Zn3Cr(PO4)4 (space group Pm) by ML-r²SCAN+U => d(log moment)/d(log volume) 0.34
Fe5In (space group C2/c) by ML-r2SCAN => d(log moment)/d(log volume) 0.54
LiLa3Al3VSi4 (space group R-3m) by ML-r2SCAN => d(log moment)/d(log volume) 0.82
La3Co (space group Pnma) by ML-r2SCAN => d(log moment)/d(log volume) 6.15
Mo3GaC2 (space group P-6m2) by ML-r2SCAN => d(log moment)/d(log volume) 4.19
Ga2CuRh4Y (space group P4/mmm) by ML-r2SCAN => d(log moment)/d(log volume) 2.19
Ni3Cr3O8 (space group Cm) by ML-r²SCAN+U => d(log moment)/d(log volume) 0.35
Ca5Mg7Ta2Cu4Bi8 (space group P-42m) by ML-r2SCAN => d(log moment)/d(log volume) 1.89
VBa2O3F (space group P4/nmm) by ML-r²SCAN+U => d(log moment)/d(log volume) 0.17
Ru2EuAs2 (space group I4/mmm) by ML-r2SCAN => d(log moment)/d(log volume) -0.02
AlFe2Nd2 (space group Immm) by ML-r2SCAN (remark: 4f moments left out) => d(log moment)/d(log volume) 0.93
CaYCo4O7 (space group Cmc21) by ML-r²SCAN+U => d(log moment)/d(log volume) 0.17
RuCdO3 (space group I4/mcm) by ML-r2SCAN => d(log moment)/d(log volume) 0.32
MoAsO4 (space group P2_1/c) by ML-r²SCAN+U => d(log moment)/d(log volume) 0.13
FeAs2Ti3(PO4)6 (space group P1) by ML-r²SCAN+U => d(log moment)/d(log volume) -0.02
Ru3AgFe2 (space group P4/mmm) by ML-r2SCAN => d(log moment)/d(log volume) 0.87
Ti5Co4Zn (space group P4/mmm) by ML-r2SCAN => d(log moment)/d(log volume) 1.64
Mn3Co2O9 (space group P-1) by ML-r²SCAN+U => d(log moment)/d(log volume) 0.63
Sr3InP4Ru2Au2 (space group Pmm2) by ML-r2SCAN => d(log moment)/d(log volume) 2.43
AuCr4ScBa2O16 (space group P6_3/mmc) by ML-r²SCAN+U => d(log moment)/d(log volume) 0.16
EuNiGe2 (space group Cmcm) by ML-r2SCAN => d(log moment)/d(log volume) 0.08
Y3CuBaO6 (space group C2/c) by ML-r2SCAN => d(log moment)/d(log volume) 0.11
Mo2Ir2Gd (space group P4/nmm) by ML-r2SCAN => d(log moment)/d(log volume) 0.24
LuCr7Ga7Fe28Re2 (space group F-43m) by ML-r2SCAN => d(log moment)/d(log volume) 1.20